1. NaB3SO7 (P21/c): ML-r²SCAN electron effective mass 6.2 mₑ
2. CaPtO3(110)/BiInO3(100) interface: ML-r2SCAN+rVV10 (remark: this method failed a lab check) work of separation 2.31 J/m²